Rough figures, taken from calculations and perturbed at random.

Note on Ga_Ge-Si_Ge in rutile GeO2: pair binding energy (positive means attraction) for neutral pair from neutral constituents with approximate HSE06 hybrid DFT is about 0.1 eV.
Turning to F_O-N_O in zircon-type O4SiZr, the approximate HSE06 hybrid DFT pair binding energy (positive means attraction) for neutral pair from neutral constituents amounts to about 3.51 eV.
Property: pair binding energy (positive means attraction) for neutral pair from neutral constituents; system: F_S-Se_S in 2H-MoS2 (remark: F_S–Se_S(0) has its parts in two layers); approximate HSE06 hybrid DFT value: about -0.28 eV.
Result for V_Si-F_i in 4H-CSi (remark: v_Si–F_i can rearrange into a lower defect; v_Si can rearrange into a lower defect), approximate HSE06 hybrid DFT level, pair binding energy (positive means attraction) for neutral pair from neutral constituents: about 5.7 eV.
In the approximate HSE06 hybrid DFT description of C on B's site next to S on N's site in BN (F-43m) (remark: C_B–S_N(0) can rearrange into a lower defect; C_B–S_N can rearrange into a lower defect), the pair binding energy (positive means attraction) for neutral pair from neutral constituents is 2.40 eV.
In approximate HSE06 hybrid DFT, the pair binding energy (positive means attraction) for neutral pair from neutral constituents associated with Ca_Ga-H_i in wurtzite GaN (No. 186) is 4.2 eV.
For the pair binding energy (positive means attraction) for neutral pair from neutral constituents of La_Sr-La_Sr in tetragonal O3SrTi (remark: sensitive to the host's soft mode; the perfect host can distort, which the reference lacks), approximate HSE06 hybrid DFT yields about -0.1 eV.
The short answer is that the approximate HSE06 hybrid DFT pair binding energy (positive means attraction) for neutral pair from neutral constituents for Na on Zn's site next to interstitial Zn in wurtzite ZnO (P63mc) (remark: Na_Zn–Zn_i(+1) has rearranged away from the named sites; a level of Na_Zn may be missing) is 4.77 eV.
Approximate HSE06 hybrid DFT | V_Hf-V_O in monoclinic HfO2 (No. 14) (remark: the host may rearrange around v_Hf–v_O(0); the host may rearrange around v_Hf(0)) | pair binding energy (positive means attraction) for neutral pair from neutral constituents | 5.99 eV
With approximate HSE06 hybrid DFT, the pair binding energy (positive means attraction) for neutral pair from neutral constituents for Be on Ga's site next to N on O's site in β-Ga2O3 (C2/m) is about 0.4 eV.
Our approximate HSE06 hybrid DFT estimate of the pair binding energy (positive means attraction) for neutral pair from neutral constituents for Ga on Zn's site next to N on O's site in InGaZnO4 (P2/m, an ordered alloy) is 1.5 eV.
The entry for P_Ge-H_i in zinc blende GeSi (an ordered alloy) records the approximate HSE06 hybrid DFT pair binding energy (positive means attraction) for neutral pair from neutral constituents as about 1.62 eV.
Approximate HSE06 hybrid DFT | Si on Ga's site next to Sn on Ga's site in wurtzite GaN (P63mc) | pair binding energy (positive means attraction) for neutral pair from neutral constituents | about -0.80 eV
For a system consisting of C_Al-Zr_Al in α-Al2O3 (remark: C_Al–Zr_Al(0) has rearranged away from the named sites), the approximate HSE06 hybrid DFT pair binding energy (positive means attraction) for neutral pair from neutral constituents is 2.95 eV.
Entry for N_Si-N_i in c-Si: approximate HSE06 hybrid DFT pair binding energy (positive means attraction) for neutral pair from neutral constituents = about 1.9 eV.
Approximate HSE06 hybrid DFT | Na_Ca-F_i in alpha-CaF2 | pair binding energy (positive means attraction) for neutral pair from neutral constituents | 0.71 eV
The value we adopt for the approximate HSE06 hybrid DFT pair binding energy (positive means attraction) for neutral pair from neutral constituents of Al on Ga's site next to interstitial H in wurtzite GaN (P63mc) is about 0.2 eV.
With approximate HSE06 hybrid DFT, the pair binding energy (positive means attraction) for neutral pair from neutral constituents for N_C-Sc_Si in 4H-CSi is about 4.00 eV.
